Surrogate-model predictions

P4/nmm Ta2Se(001) on Cmc21 Bi2GeO5(100) by estimated r2SCAN+rVV10 (remark: this method failed a lab check: work of separation) → work of separation 0.33 J/m²
Pa-3 PdSb2(100) on I4/mmm Na2HgO2(001) by estimated r2SCAN+rVV10 (remark: this method failed a lab check: work of separation) → work of separation 0.4 J/m²
Im-3m Nb(110)/P4/nmm NdOCl(001) interface by estimated r2SCAN+rVV10 (remark: this method failed a lab check: work of separation) → work of separation 0.81 J/m²
Pnnm Zr2Se(010)/R-3m Sb2Te2Se(0001) interface by estimated r2SCAN+rVV10 (remark: this method failed a lab check: work of separation) → work of separation 1.81 J/m²